Estimates, from a fitted model

# ML-estimated band gap [eV]; ML-estimated melting point [kelvin]; ML-estimated bulk modulus [GPa]
Rb3Ta2VO11 = 2.86 1203 48.1
In0.95Au0.05Cl = 2.30 517 18.5
Eu2AsI = 1.39 1570 31.5
Sn2As2Se3S5 = 1.96 734 17.3
LuS3Tl = 1.94 1254 42.2
MgSnS4Ag2 = 2.17 1198 51
Zn0.85Be0.15SiP2 = 2.13 1651 94
Ba3Cu2Sn2S8 = 1.80 1290 47.6
Na3Sr3Ga0.97In0.03As4 = 1.28 1358 37.4
KMg2BBr2O3 = 6.69 1163 28.9
MgBaSnS4 = 2.82 1354 32.7
Na4CdAs2 = 1.17 1023 24.6
N0.92Ge0.08 = 5.15 275 9.3
LuVSO3 = 2.03 1608 112
TaAg0.99Cu0.01Se2O7 = 3.45 1048 44.4
Na2CuV4O12 = 1.86 1100 49.4
Ce2Se3O9 (P-1) = 3.41 1123 42.4
Sr6Sb0.03Ga0.97Ru2O12 = 0.97 1768 125
NaLiMgS2 = 4.22 1268 42.7
ZnSb2Ge = 0.54 770 57
GdFe3(LaO3)4 = 2.28 2028 163
HoSe3Au = 1.12 1270 43.5
Mn0.08Zn0.92S = 3.49 1700 76
CsIBr2 = 2.47 566 8.8